Ac5NiPd2SO4 (space group I-43m) / ML-r2SCAN+rVV10 / intraband plasma frequency: 1.8 eV
barium (110)/calcite-type magnesium carbonate (10−14) interface / ML-r2SCAN+rVV10 (remark: this method failed a lab check) / work of interfacial separation per unit area: 0.7 J/m2
amorphous 53ZnO·25WO3·22GeO2 / ML-r²SCAN (remark: a learned potential made the glass) / total dielectric constant (electronic + ionic): 11
Cr3C (space group C2221) / ML-r²SCAN / intraband plasma frequency: 1.6 eV
MgAl2GeO6 (space group C2/c) / ML-r²SCAN / conduction-band effective mass: 0.4 m0
C5H4CdN2O5 (space group P21/c), neutral V_{N}, at the N-rich extreme / ML-r2SCAN+rVV10 / ΔE_f: 1.7 eV
a-BaSnN2 on a gallium nitride substrate / ML-r2SCAN with hybrid band edges (remark: a learned potential made the glass; this method failed a lab check) / conduction band offset of the insulator with respect to the semiconductor: 0.0 eV
amorphous 65Al2O3·18La2O3·17Nb2O5 / ML-r2SCAN+rVV10 (remark: a learned potential made the glass) / Young's modulus (Y): 116 GPa
orthorhombic antimony trisulfide (100)/tetragonal copper aluminum disulfide (110) interface / ML-r2SCAN+rVV10 (remark: this method failed a lab check) / interface separation energy: 0.4 J/m2
Sc5Au4Ga (space group P4/mmm) / ML-r²SCAN / intraband plasma frequency: 4.6 eV
Zr6Sc6CdAgAs6 (space group I-4m2) / ML-r²SCAN / intraband plasma frequency: 2.4 eV
KLu2CuO4 (space group P-3m1), temperature: 300 / ML-r²SCAN / isotopically pure average lattice thermal conductivity at 300 K (r2SCAN, BTE): 10 W/mK
Tl2Bi3I2O3F11 (space group P213), interstitial O, in the growth that favours it most / ML-r2SCAN with HSE06 band edges (remark: further charges may be stable) / defect formation energy E^f for a mid-gap Fermi level: 1.2 eV
tetragonal indium (110)/cubic LiAlSi (110) interface / ML-r2SCAN+rVV10 (remark: this method failed a lab check) / interface separation energy: 1.1 J/m2
Zn4HfN4 (space group R-3m) / ML-r²SCAN / modulus of elasticity in shear: 68 GPa
tetragonal TiAlN2 (001) [rock salt (100)] on a tetragonal zinc germanium arsenide (110) substrate / ML-r2SCAN+rVV10 with HSE06 band edges (remark: this method failed a lab check) / electron Schottky barrier: 0.7 eV